At the ML-r2SCAN level, the (221) surface of W4GaSi (P4/mcc) shows an electron work function of 4.5 eV.

According to ML-r2SCAN, the a-SiO2/a-HfO2 heterostructure with a ternary oxide interlayer of 50 cation% W and 50 cation% V (remark: a learned potential made the glass; this method failed a lab check; the HfO2 is largely crystalline) has a gate threshold voltage shift of -0.22 V.

At the ML-r2SCAN level, the (1 1 0) surface plane of ThRu3N (Pm-3m) shows an electron work function of 3.8 eV.

At the ML-r2SCAN level, a film of CoSi on AlSb (001) shows an interface energy of 1.5 J m⁻².

At the ML-r2SCAN level, the (2 0 1) surface plane of Mn3Ta18Nb3Sb5Cd (Cmm2) shows a H2O adsorption energy (r2SCAN) of -1.0 eV.

According to ML-r2SCAN, the (1 0 0) surface plane of Y3SbO3 (C2/m) (from the bulk band edges) has an ionization potential (IP) of 2.4 eV.

According to ML-r2SCAN, the (0001) surface plane of Rh5Ge3 (R-3m) has a surface energy of 1.5 J m⁻².

According to ML-r2SCAN+D3, non-crystalline Te-Si (19 at.% Si, balance Te) (remark: a learned potential made the glass) has an estimated electronic gap not counting tail states of 1.1 eV.

According to ML-r2SCAN, Cr9Fe2Ir3Pd4 (P-6m2) has a bulk modulus B0 of 156 GPa.

According to ML-r2SCAN+U, the (0 1 0) surface plane of LiMn(SO4)(OH) (P21/c) (from the bulk band edges) has an ionization potential (IP) of 6.1 eV.

According to ML-r2SCAN+rVV10 with HSE06 band edges, the rhombohedral GaF3 (11-20)/β-TeO3 (11-20) heterojunction has a valence band offset ΔEv (positive if lower in TeO3) of -1.7 eV.

According to ML-r2SCAN, MgSiO3 (Pnma) (remark: without LO-TO splitting) has an ω_max(Γ) of 865 cm-1.

At the ML model of a learned potential level, non-crystalline GaYON (32.3 at.% Ga, 9.1 at.% Y, 51.6 at.% O and 7 at.% N) shows a mass density of 4.5 g/cm³.

At the ML-r2SCAN level, an isolated Ru solute atom in Rh shows an enthalpy of solution from the pure element of 0.1 eV.

According to ML-r2SCAN+rVV10, amorphous As13Ge4Se83 (remark: a learned potential made the glass) has a tensile modulus of 13 GPa.

According to ML-r2SCAN, Sr3Ge2Al6O16 (Immm) (remark: without LO-TO splitting) has an ω_max(Γ) of 934 cm-1.